Machine-learning estimates, not calculations

Within estimated HSE06 hybrid DFT, Cl on C's site next to interstitial Co in 4H-SiC (space group P63mc) is found to have an Eb (positive if bound) for Cl_C^0 + Co_i^+ ⇌ (Cl_C-Co_i)^+ of 1.14 eV.
A pair made of substitutional In on the Ga site and the Ga vacancy in wurtzite GaN (space group P6_3mc) was studied in ML-estimated HSE06 hybrid DFT (remark: shallow levels aren't counted), where its (−/2−) CTL below the CBM equals 1.35 eV.
Within ML-estimated HSE06 hybrid DFT, a pair made of substitutional As on the O site and substitutional C on the O site in alpha-quartz SiO2 (space group P3_221) (remark: shallow levels aren't counted) is found to have a (+/0) CTL above the VBM of 3.4 eV.
Within ML-HSE06 hybrid DFT, a pair made of substitutional La on the Al site and interstitial Al in corundum (Al2O3) is found to have an Eb (positive if bound) for La_Al^0 + Al_i^+ ⇌ (La_Al-Al_i)^+ of 0.68 eV.
Within ML-predicted HSE06 hybrid DFT, Li on Hf's site next to Ni on Hf's site in monoclinic HfO2 (space group P21/c) is found to have an Eb (positive if bound) for Fermi level at the host's own trapped hole's level of 0.45 eV.
Within ML-estimated HSE06 hybrid DFT, a pair made of a lattice vacancy and a Cr interstitial in cubic diamond (C) (remark: shallow levels aren't counted) is found to have a (−/2−) CTL above the VBM of 5.21 eV.
A pair made of substitutional Mo on the La site and substitutional Sn on the La site in rhombohedral perovskite AlLaO3 was studied in ML-predicted HSE06 hybrid DFT (remark: shallow levels aren't counted), where its (4+/3+) CTL above the VBM equals 1.89 eV.
Migration of the Br interstitial in tetragonal GeO2 (space group P4_2/mnm) (rutile, q = +3) was studied in ML-estimated r2SCAN meta-GGA, where its migration barrier equals 1.38 eV.
A pair made of substitutional Mn on the Ti site and substitutional W on the Ti site in anatase TiO2 was studied in ML-estimated HSE06 hybrid DFT, where its Eb (positive if bound) for neutral defects equals 1.4 eV.
A pair made of substitutional Al on the In site and substitutional Ga on the P site in zinc-blende InP (space group F-43m) was studied in surrogate HSE06 hybrid DFT (remark: shallow levels aren't counted), where its (+/0) CTL above the VBM equals 0.55 eV.